Rough figures, taken from calculations and perturbed at random

Within approximate HSE06, Sr on the Hf site paired with Ta substituting for Hf in HfZrO4 (Pc) (an ordered alloy) is found to have a binding energy for E_F pinned at mid-gap of 0.19 eV.

Within approximate HSE, vanadium diffusing interstitially in HfO$_{2}$ (Pca2$_{1}$) (polar orthorhombic, +2 charge state, unpaired electrons: 3) (remark: r2SCAN's barrier changed by +0.32 eV from the smaller supercell to the larger, so it may not be converged in the cell's size) is found to have a migration barrier (along [0 0 1]) of 3.16 eV.

One N atom in place of a host O atom directly beside N occupying one O site in zircon-type HfSiO4 was studied in approximate HSE06, where its fixed-charge binding energy (q = +1) equals 2.47 eV.

Within approximate HSE06, Al on the C sublattice immediately neighbouring an extra H atom between lattice sites in cubic diamond (C) is found to have an energy of the 0/-1 transition above the valence band top of 4.17 eV.

A F interstitial beside La replacing a Ca atom in fluorite CaF2 was studied in approximate HSE06 (remark: the host may rearrange around La_Ca–F_i(-2); the host may rearrange around La_Ca(-1)), where its energy gain upon La_Ca(-1) + F_i(-1) → La_Ca–F_i(-2) equals -0.44 eV.

Within approximate r2SCAN, H in interstitial configuration carrying total charge -1 in SiC (3C) (remark: The final single points moved r2SCAN's barrier by -0.21 eV, so it depends on the k-points, or on which electronic state a run finds; At the lowest form or the saddle a carrier is only weakly bound, and spreads over much of the supercell) is found to have a migration energy (in all three dimensions) of 1.19 eV.

Within approximate HSE06, substitutional C on the O sublattice paired with a F atom occupying an O site in c-In2O3 (remark: the host may rearrange around C_O–F_O(+5); C_O–F_O(+5) may not be converged) is found to have a transition level below conduction band (+5/+3) of 0.21 eV.

Within approximate HSE06, the Fe-on-Ga substitution with substitutional Mg on the Ga site as its nearest neighbour in beta-Ga2O3 is found to have an energy of the +1/0 transition above the valence band top of 0.72 eV.

Within approximate HSE06, the nearest-neighbour pair of substitutional Si on the Ge site and Ga on the Ge sublattice in rutile GeO2 is found to have a transition level above valence band (0/-1) of 0.52 eV.

Within approximate HSE06, silicon on the aluminum site paired with titanium replacing an aluminum atom in alpha-Al2O3 (R-3c) is found to have a 0/-1 level, VBM-referenced of 7.35 eV.

The Ge_Al-Y_Al complex in wurtzite AlN was studied in approximate HSE06, where its energy lowering upon pairing, Ge_Al(+1) + Y_Al(0) → Ge_Al–Y_Al(+1) equals 0.01 eV.

Within approximate HSE06, migration of interstitial Ru in TiO2 (I41/amd) (anatase, charge +2) is found to have a long-range migration barrier (in all three dimensions) of 1.48 eV.